Pnnm PtGe2(101) on P63/mmc Er(0001), fit 3 by ML-r2SCAN+rVV10 -> d_min (film–substrate) 2.7 Å
Fm-3m BaSe(100) on Fm-3m LiF(100) by ML-r2SCAN+rVV10 -> d_min (film–substrate) 2.8 Å
Cu3Sn(100) on top of CaMg2Bi2(0001) by ML-r2SCAN+rVV10 -> d_min (film–substrate) 2.6 Å
CaSnF6(01-12) on top of ZnPdF6(01-12) by ML-r2SCAN+rVV10 -> d_min (film–substrate) 2.1 Å
CsS(101) on top of BaAl2O4(0001) by ML-r2SCAN+rVV10 -> d_min (film–substrate) 2.4 Å
SnO(001) on top of RbLaO2(0001), coincidence cell 3 by ML-r2SCAN+rVV10 -> d_min (film–substrate) 3.8 Å
WN(10-12) on top of CoSi2(111) by ML-r2SCAN+rVV10 -> d_min (film–substrate) 2.3 Å
BaO(100) on top of cubic GeTe(110) by ML-r2SCAN+rVV10 -> d_min (film–substrate) 1.9 Å
GaSb(111)A on top of Sc2Se3(111) by ML-r2SCAN+rVV10 -> d_min (film–substrate) 2.6 Å
GaF3(10-14) on top of Ca2Ta2O7(110) by ML-r2SCAN+rVV10 -> d_min (film–substrate) 1.9 Å
Ti2C(100) on top of CuPt2(211) (I4/mcm) by ML-r2SCAN+rVV10 -> d_min (film–substrate) 2.0 Å
CaF2(111) on top of MgPdF6(0001) by ML-r2SCAN+rVV10 -> d_min (film–substrate) 2.1 Å
ZrRh3(100) on top of ZnO(11-20), coincidence cell 3 by ML-r2SCAN+rVV10 -> d_min (film–substrate) 2.1 Å
R-3 ZnSnF6(01-12) on I41/a SrZnF4(001) by ML-r2SCAN+rVV10 -> d_min (film–substrate) 2.0 Å
MgGeO3(11-1) on top of hexagonal MoTe2(0001) by ML-r2SCAN+rVV10 -> d_min (film–substrate) 3.1 Å
NiSi2(111) on top of PdP2O6(210) by ML-r2SCAN+rVV10 -> d_min (film–substrate) 1.7 Å
Au(111) on top of hexagonal CdSe(0001)A, coincidence cell 2 by ML-r2SCAN+rVV10 -> d_min (film–substrate) 2.6 Å
SrAgP(10-10) on top of SnO2(100) by ML-r2SCAN+rVV10 -> d_min (film–substrate) 2.2 Å
P21/m HfTe3(001) on Pm-3n Mo3Ga(100) by ML-r2SCAN+rVV10 -> d_min (film–substrate) 2.7 Å
Sn(101) on top of SrSn(010), coincidence cell 2 by ML-r2SCAN+rVV10 -> d_min (film–substrate) 3.1 Å
hexagonal BN(0001) on top of SrCaGe(001) by ML-r2SCAN+rVV10 -> d_min (film–substrate) 3.0 Å
ZrSe2(0001) on top of NbPd3(001) by ML-r2SCAN+rVV10 -> d_min (film–substrate) 2.5 Å
Nb(110) on top of Cu2CdGeTe4(110) by ML-r2SCAN+rVV10 -> d_min (film–substrate) 2.6 Å
Ru(10-11) on top of VH2(111) by ML-r2SCAN+rVV10 -> d_min (film–substrate) 1.8 Å
YAg(110) on top of ZnSe(110) by ML-r2SCAN+rVV10 -> d_min (film–substrate) 2.7 Å
Si2N2O(100) on top of MgCl2(0001) by ML-r2SCAN+rVV10 -> d_min (film–substrate) 2.7 Å
PdCoO2(0001) on top of La2Pd2O5(111) by ML-r2SCAN+rVV10 -> d_min (film–substrate) 2.0 Å
I-42m Cu2CdGeTe4(110) on Pm-3m TmMg(110) by ML-r2SCAN+rVV10 -> d_min (film–substrate) 2.6 Å
I4/mmm In(001) on Pnnm FeP2(101) by ML-r2SCAN+rVV10 -> d_min (film–substrate) 2.6 Å
Au(111) on top of InGaO3(11-20) by ML-r2SCAN+rVV10 -> d_min (film–substrate) 2.4 Å
Hf(0001) on top of InP(100) by ML-r2SCAN+rVV10 -> d_min (film–substrate) 2.5 Å
Fm-3m K2O(111) on Fm-3m SrF2(110) by ML-r2SCAN+rVV10 -> d_min (film–substrate) 2.4 Å